# Properties predicted by machine learning (not calculations)

When La_N in triclinic C₁₅H₁₃Br₄NO₄ [P1̄] is calculated with ML-DD-RSH-CAM (remark: further charges may be stable), the transition level below conduction band (+1/0) is 3.2 eV.
When orthorhombic TeI₃Cl [Pmn2₁] is calculated with ML-r2SCAN+rVV10, the hole density of states mass is 2.3 m_e.
When triclinic Ca₁₈Nb₃In₁₅Bi₃Sb [P1] is calculated with ML-DFT (r2SCAN), the unscreened plasma energy of free electrons is 1.6 eV.
We ran ML-DFT (r2SCAN) on LiAlO2 [P21/c] and found that its highest polar longitudinal frequency is 962 cm-1.
When monoclinic rubidium yttrium scandium oxide (Rb₃Y₂ScO₆) [C2/m] is calculated with ML-r2SCAN+rVV10, the distance to the next conduction band is 0.7 eV.
We ran ML-DFT (r2SCAN) on rhombohedral strontium iridium arsenide (SrIrAs₂) [R3̄m] and found that its sunlight absorbed by an opaque piece is 56 %.
We ran ML-r2SCAN shifted to the HSE06 gap + SOC on rhombohedral sodium magnesium lead chloride (Na₂MgPbCl₆) [R3] and found that its refractive index at 589 nm (across c) is 1.9.
We ran ML-DFT (r2SCAN) on tetragonal Y-Pd-Ag compound YPd₂Ag [P4/mmm] and found that its lowest plasma frequency is 3.0 eV.
We ran ML-r2SCAN+U on monoclinic manganese vanadium bismuth oxide (MnVBiO₆) [P2₁/c] and found that its largest atomic moment is 2.6 μB.
We ran ML-DFT (r2SCAN) on cubic V-Cr-Co-Ga compound VCrCoGa [F4̄3m] and found that its density is 7.8 g/cm³.
We ran ML-DFT (r2SCAN) on orthorhombic Nb-Cu-Rh-Au compound NbCuRhAu [Pmmm] and found that its reflectance (650 nm) is 61 %.
We ran ML-DFT (r2SCAN) on Sc3Zn3Al2 [Cmcm] and found that its resistivity times mean free path along worst axis is 26 ×10⁻¹⁶ Ω m².
We ran ML-DFT (r2SCAN) on monoclinic niobium nickel germanide (Nb₂Ni₃Ge) [P2₁] and found that its Poisson ratio is 0.30.
When orthorhombic Al-Ag compound Al₃Ag₂ [Pnma] is calculated with ML-DFT (r2SCAN), the cohesive energy with spin-orbit coupling is 3.3 eV/atom.
When monoclinic potassium cobalt fluoride (KCoF₄) [P2/m] is calculated with ML-r2SCAN+U shifted to the HSE06 gap, the birefringence at long wavelengths is 0.09.
When NiSnP2 [P21/m] is calculated with ML-DFT (r2SCAN), the volume is 18 Å³ per atom.